Neural-network predictions for known or invented materials

## CsSr6Mg3SbW3O21 in P-1
ML-r2SCAN meta-GGA results
stiffness coefficient c12: 75 GPa

## SrK2I4 in Fddd
ML-r2SCAN+rVV10 results
estimated spin-orbit-corrected direct band-gap energy: 4.15 eV

## BiSr5 in Cmmm
ML-r2SCAN meta-GGA results
700–1350 nm absorption cross section per volume of a sphere in water in the small-particle limit: 9.6 μm²/μm³

## LiGe2N3 in Cmc2_1
ML-r2SCAN meta-GGA results
ωLO,max: 921 cm⁻¹